ML-HSE06 predicts that Mn₃Ta₄Mg₂Ba₃N₁₂ [P2₁/m, no. 11] has a birefringence of 0.161.

ML-r²SCAN predicts that AsSeS [C2/m, no. 12] has a birefringence of 1.415.

ML-HSE06 predicts that GdMg₂AgS₄ [I-42m, no. 121] has a birefringence of 0.042.

ML-HSE06 predicts that PbBaTeO₆ [P312, no. 149] has a birefringence of 0.185.

ML-HSE06 predicts that ScMg₂AgSe₄ [I-42m, no. 121] has a birefringence of 0.051.

ML-r2SCANh, of the electrons alone, at long wavelengths predicts that Be₃Y₈La₂Se₁₂O₄₂ [Pbcn, no. 60] has a birefringence of 0.041.

ML-r2SCAN and r2SCAN+rVV10 predicts that GaScI₂F₂ [C2/m, no. 12] has a birefringence of 0.535.

ML-r2SCAN and r2SCAN+rVV10 gives Pt₃InLaCs₂Se₆ [Fmmm, no. 69] a birefringence of 0.490.

ML-r²SCAN predicts that Ra3SnSi2O9 [P21/c] has a birefringence of 0.019.

ML-r2SCAN+U and HSE06 predicts that Ba₂CoO₆H₆ [P2₁/c, no. 14] has a birefringence of 0.015.

ML-r²SCAN predicts that Bi₂YLi₃S₆ [C2/m, no. 12] has a birefringence of 0.406.

ML-HSE06 predicts that Cd₂Al₂Te₅ [P4/mmm, no. 123] has a birefringence of 0.081.

ML-r²SCAN gives Cr₂AuAgSe₄ [P-6m2, no. 187] a birefringence of 0.125.

ML-r²SCAN gives ZnMg₂Li₃As₃ [Imm2, no. 44] a birefringence of 0.049.

ML-r²SCAN predicts that Ba3Ge2As4 [P21/c] has a birefringence of 0.208.

ML-PBEsol+U gives AgBaPO₄ [Pnma, no. 62] a birefringence of 0.031.

ML-HSE06 gives UPtCa₂O₆ [I4/mmm, no. 139] a birefringence of 0.148.

ML-HSE06 predicts that Si₃P₄ [Aea2, no. 41] has a birefringence of 0.081.

ML-r2SCAN+U and HSE06 predicts that CoCdYBaO₅ [P4mm, no. 99] has a birefringence of 0.074.

ML-HSE06 gives Ni₂SrS₄ [P2₁/m, no. 11] a birefringence of 0.540.

ML-r2SCAN and r2SCAN+rVV10 gives BiAg₅Se₄ [C2/m, no. 12] a birefringence of 0.502.

ML-r²SCAN predicts that PbNa₂O₂ [C2/c, no. 15] has a birefringence of 0.127.

ML-r2SCAN and r2SCAN+rVV10 gives BiNaY₄S₈ [R3m, no. 160] a birefringence of 0.078.

ML-r2SCAN+rVV10 and HSE06 gives Ti₂PdO₂N₂H₁₀Cl₂ [P-1, no. 2] a birefringence of 0.218.

ML-HSE06 predicts that TiZnO₃ [R3c, no. 161] has a birefringence of 0.115.

ML-HSE06 gives Sr₃B₂O₆ [R-3c, no. 167] a birefringence of 0.099.

ML-r²SCAN predicts that Al₄K₂Fr₂Si₃Ge₃O₂₀ [P-1, no. 2] has a birefringence of 0.019.

ML-HSE06 gives Y₁₁In₅O₂₄ [P1, no. 1] a birefringence of 0.010.

ML-HSE06 gives AlCa₂AgSe₄ [I-42m, no. 121] a birefringence of 0.062.

ML-HSE06, on the structure from r2SCAN+U, of the electrons alone, at long wavelengths predicts that WMoNi₄O₁₀ [P-1, no. 2] has a birefringence of 0.097.

ML-HSE06 predicts that BaYCuCoO5 [P4mm] has a birefringence of 0.197.

ML-r2SCAN+U and HSE06 gives Sc₂FeCuO₆ [Cm, no. 8] a birefringence of 0.337.